Machine-learning estimates for materials that may not exist (not calculations):

Fm-3m Au(110) on P-31m CaSb2O6(10-11), fit 3 by ML-r2SCAN+rVV10 with HSE06 band edges (remark: this method failed a lab check) -> electron barrier 1.50 eV
Cmcm ZrSi2(021) on Pnma GdAlO3(001) by ML-r2SCAN+rVV10 with HSE06 band edges (remark: this method failed a lab check; 4f levels left out) -> electron barrier 2.73 eV
Im-3m Nb (110) contact on Fm-3m CsH (100) by ML-r2SCAN+rVV10 with HSE06 band edges (remark: this method failed a lab check) -> electron barrier 0.30 eV
Pnma NiGe (101) contact on Pna2_1 BiInO3 (010) by ML-r2SCAN+rVV10 with HSE06 band edges (remark: this method failed a lab check) -> electron barrier 1.68 eV